Formula & Method & Remark & Material density [g/cc] \\
\hline
Te$_{32}$Ge$_{26}$Se$_{22}$As$_{20}$ glass & ML-r2SCAN+rVV10 & a learned potential made the glass & 4.94 \\
Se$_{47}$Ge$_{28}$Te$_{16}$Ga$_{9}$ glass & ML-r2SCAN+rVV10 & a learned potential made the glass & 4.72 \\
SiO$_{2}$–Al$_{2}$O$_{3}$–MgO glass (54.8 mol% SiO$_{2}$, 19 mol% Al$_{2}$O$_{3}$, 26.2 mol% MgO) & ML-r2SCAN+rVV10 & a learned potential made the glass & 2.70 \\
Al$_{2}$O$_{3}$–La$_{2}$O$_{3}$–SiO$_{2}$–TiO$_{2}$ glass (22.5 mol% Al$_{2}$O$_{3}$, 22.5 mol% La$_{2}$O$_{3}$, 37.7 mol% SiO$_{2}$, 17.4 mol% TiO$_{2}$) & ML-r2SCAN+rVV10 & a learned potential made the glass & 4.20 \\
amorphous La37Si26Hf23Sr14 oxide & ML-r2SCAN+rVV10 & a learned potential made the glass & 5.82 \\
Ta$_{2}$O$_{5}$–HfO$_{2}$–Al$_{2}$O$_{3}$ glass (39.7 mol% Ta$_{2}$O$_{5}$, 52.9 mol% HfO$_{2}$, 7.4 mol% Al$_{2}$O$_{3}$) & ML-r2SCAN+rVV10 & a learned potential made the glass & 7.93 \\
Sb$_{77}$S$_{16}$Si$_{7}$ glass & ML-r2SCAN+rVV10 & a learned potential made the glass & 5.38 \\
Zr$_{0.6}$Hf$_{0.22}$B$_{0.18}$O$_{0.76}$N$_{0.76}$ glass & ML-r2SCAN+rVV10 & a learned potential made the glass & 6.24 \\
Ta$_{2}$O$_{5}$-ZnO glass (molar ratio 70.9:29.1) & ML-r2SCAN+rVV10 & a learned potential made the glass & 7.45 \\
amorphous Ge31Te39Se30 & ML-r2SCAN+rVV10 & a learned potential made the glass & 4.90 \\
Al$_{2}$O$_{3}$–SiO$_{2}$–ZrO$_{2}$–TiO$_{2}$ glass (22.7 mol% Al$_{2}$O$_{3}$, 28.2 mol% SiO$_{2}$, 24.5 mol% ZrO$_{2}$, 24.5 mol% TiO$_{2}$) & ML-r2SCAN+rVV10 & a learned potential made the glass & 3.58 \\
Al$_{0.77}$Ca$_{0.23}$O$_{0.55}$N$_{0.55}$ glass & ML-r2SCAN+rVV10 & a learned potential made the glass & 3.00 \\
GeO$_{2}$-Sc$_{2}$O$_{3}$ glass (molar ratio 90.7:9.3) & ML-r2SCAN+rVV10 & a learned potential made the glass & 3.90 \\
Nb$_{2}$O$_{5}$-B$_{2}$O$_{3}$ glass (molar ratio 88:12) & ML-r2SCAN+rVV10 & a learned potential made the glass & 3.95 \\
Te$_{71}$In$_{19}$Ge$_{10}$ glass & ML-r2SCAN+rVV10 & a learned potential made the glass & 5.68 \\
HfO$_{2}$–ZrO$_{2}$–La$_{2}$O$_{3}$–B$_{2}$O$_{3}$ glass (57.3 mol% HfO$_{2}$, 34.6 mol% ZrO$_{2}$, 4.9 mol% La$_{2}$O$_{3}$, 3.2 mol% B$_{2}$O$_{3}$) & ML-r2SCAN+rVV10 & a learned potential made the glass & 7.56 \\
B$_{0.63}$Ba$_{0.29}$Y$_{0.08}$O$_{0.84}$N$_{0.34}$ glass & ML-r2SCAN+rVV10 & a learned potential made the glass & 3.86 \\
Si$_{0.88}$Sr$_{0.12}$O$_{1.72}$N$_{0.11}$ glass & ML-r2SCAN+rVV10 & a learned potential made the glass & 2.60 \\
amorphous Bi57Zr43 oxide & ML-r2SCAN+rVV10 & a learned potential made the glass & 7.27 \\
Li$_{2}$O–SiO$_{2}$–In$_{2}$O$_{3}$ glass (31.4 mol% Li$_{2}$O, 54 mol% SiO$_{2}$, 14.6 mol% In$_{2}$O$_{3}$) & ML-r2SCAN+rVV10 & a learned potential made the glass & 3.49 \\
Cu$_{55}$Se$_{28}$As$_{17}$ glass & ML-r2SCAN+rVV10 & a learned potential made the glass & 6.13 \\
Ga$_{2}$O$_{3}$–ZnO–GeO$_{2}$ glass (30.7 mol% Ga$_{2}$O$_{3}$, 47.1 mol% ZnO, 22.2 mol% GeO$_{2}$) & ML-r2SCAN+rVV10 & a learned potential made the glass & 5.13 \\
amorphous Ge22Ag22Te56 & ML-r2SCAN+rVV10 & a learned potential made the glass & 6.34 \\
Si$_{0.86}$P$_{0.14}$O$_{0.44}$N$_{1.08}$ glass & ML-r2SCAN+rVV10 & a learned potential made the glass & 2.92 \\
Si$_{0.51}$Y$_{0.19}$B$_{0.18}$Al$_{0.12}$O$_{1.28}$N$_{0.32}$ glass & ML-r2SCAN+rVV10 & a learned potential made the glass & 3.10 \\
WO$_{3}$–P$_{2}$O$_{5}$–ZrO$_{2}$ glass (67.8 mol% WO$_{3}$, 14.9 mol% P$_{2}$O$_{5}$, 17.2 mol% ZrO$_{2}$) & ML-r2SCAN+rVV10 & a learned potential made the glass & 4.68 \\
Hf$_{0.71}$Si$_{0.29}$O$_{1.53}$N$_{0.31}$ glass & ML-r2SCAN+rVV10 & a learned potential made the glass & 7.65 \\
In$_{2}$O$_{3}$–Al$_{2}$O$_{3}$–SnO$_{2}$–GeO$_{2}$ glass (25.2 mol% In$_{2}$O$_{3}$, 23 mol% Al$_{2}$O$_{3}$, 32.6 mol% SnO$_{2}$, 19.3 mol% GeO$_{2}$) & ML-r2SCAN+rVV10 & a learned potential made the glass & 5.54 \\
amorphous Ag22S78 & ML-r2SCAN+rVV10 & a learned potential made the glass & 3.68 \\
Si$_{0.59}$Al$_{0.29}$B$_{0.12}$O$_{1.37}$N$_{0.28}$ glass & ML-r2SCAN+rVV10 & a learned potential made the glass & 2.51 \\
Ba$_{47}$Sb$_{38}$As$_{15}$ glass & ML-r2SCAN+rVV10 & a learned potential made the glass & 5.29 \\
amorphous Co44Ti42Si14 oxide & ML-r2SCAN+rVV10 & a learned potential made the glass & 4.17 \\